Q: What does ML-r²SCAN with HSE06 band edges give for $\mathrm{O_{N}}$ in CaSr$_{2}$BN$_{3}$ (space group P4/mmm) (remark: further charges may be stable)?
A: The transition level ε(0/1+) measured from the VBM is 1.66 eV.

Task: estimate the ML-hybrid DFT (HSE06) result for $\mathrm{Cl_{O}}$ in C$_{5}$H$_{4}$BrNO (space group Pna2$_{1}$) (remark: further charges may be stable).
Answer: transition level ε(0/1+) measured from the VBM 1.66 eV

Q: What does ML-DD-RSH-CAM give for Sb on Sn's site in Zn2SnSiP4 (space group I-4) (remark: further charges may be stable)?
A: The transition level ε(0/1+) measured from the VBM is 1.58 eV.

Q: What does ML-hybrid DFT (HSE06) give for $\mathrm{S_{Ac}}$ in AcKS$_{2}$ (space group R-3m) (remark: further charges may be stable)?
A: The transition level ε(0/1+) measured from the VBM is 1.30 eV.

Q: What does ML-hybrid DFT (HSE06) give for $\mathrm{Si_{N}}$ in VBa$_{2}$N$_{3}$ (space group Cmce) (remark: further charges may be stable)?
A: The transition level ε(0/1+) measured from the VBM is 0.89 eV.

Q: What does ML-r²SCAN+rVV10 with HSE06 band edges give for $\mathrm{H_{i}}$ in PtN$_{2}$S$_{2}$ (space group C2/m) (remark: further charges may be stable)?
A: The transition level ε(0/1+) measured from the VBM is 1.55 eV.

Q: What does ML-hybrid DFT (HSE06) give for interstitial P in Sc4As3P (space group P-43m) (remark: further charges may be stable)?
A: The transition level ε(0/1+) measured from the VBM is 0.51 eV.

Q: What does ML-hybrid DFT (HSE06) give for $\mathrm{Sr_{Ag}}$ in ScAgBaSe$_{3}$ (space group P2$_{1}$/m) (remark: further charges may be stable)?
A: The transition level ε(0/1+) measured from the VBM is 1.42 eV.

Q: What does ML-r²SCAN with HSE06 band edges give for $\mathrm{Y_{i}}$ in AlMg$_{2}$Y$_{3}$Si$_{2}$O$_{12}$ garnet (space group I4$_{1}$/acd) (remark: further charges may be stable)?
A: The transition level ε(0/1+) measured from the VBM is 5.81 eV.

Task: estimate the ML-r²SCAN with HSE06 band edges result for $\mathrm{Nb_{Hf}}$ in hafnium(IV) oxide (HfO$_{2}$) (space group Pbcn) (remark: further charges may be stable).
Answer: transition level ε(0/1+) measured from the VBM 3.91 eV

Task: estimate the ML-r²SCAN with HSE06 band edges result for Mo on As's site in BAs (space group P63mc) (remark: further charges may be stable).
Answer: transition level ε(0/1+) measured from the VBM 0.30 eV

Q: What does ML-DD-RSH-CAM give for O vacancy in La2ZnTiO6 (space group R-3) (remark: further charges may be stable)?
A: The transition level ε(0/1+) measured from the VBM is 4.00 eV.